# Machine-learning estimates for real and hypothetical materials (not calculations)

- CaNi3Ge2 (P6/mmm, hexagonal): ML-r2SCAN meta-GGA plasma frequency ω_p 4.82 eV
- Cu5Ir (Cmmm): ML-r2SCAN meta-GGA predicted energy band gap 0.00 eV